Approximate values from a learned model for real and hypothetical materials (not simulated directly)

Formula; Symmetry; Method; Remark; Highest-frequency Γ mode without LO–TO splitting [cm^-1]
HgLa2O4; Fd-3m; ML-r2SCANh; without LO-TO splitting; 534
RbLaGeSe4; P21; ML-r2SCAN+rVV10; without LO-TO splitting; 303
Ni5Ga10In2P3Se10; C2/c, #15; ML-r2SCAN+rVV10; without LO-TO splitting; 373
TiMgS3; P2_1, #4; ML-r2SCAN; without LO-TO splitting; 402
ScYO4; P2/c, #13; ML-r2SCAN; without LO-TO splitting; 861
Dy3Si2O6Cl5; C2/m, #12; ML-r2SCANh; without LO-TO splitting; 1116
Ga4Zn2O7F; R3m, #160; ML-r2SCAN; without LO-TO splitting; 665
GaIrMnTa; F-43m, #216; ML-r2SCAN; without LO-TO splitting; 248
HfTiFeO5; Pnma, #62; ML-r2SCAN+U; without LO-TO splitting; 838
TiSnO4; P2_12_12, #18; ML-HSE06; without LO-TO splitting; 813
As; R-3m; ML-r2SCAN+rVV10; without LO-TO splitting; 256
ErNaGe; P-62m, #189; ML-r2SCAN; without LO-TO splitting; 221
BiTl3I4Br2; C2, #5; ML-r2SCAN+rVV10; without LO-TO splitting; 143
Ti2O9P2; C2/m, #12; ML-r2SCAN; without LO-TO splitting; 1196
Mo2ScKS8; P-3m1, #164; ML-r2SCAN; without LO-TO splitting; 520
NbRbB2O6; Pmn2_1, #31; ML-r2SCAN; without LO-TO splitting; 1502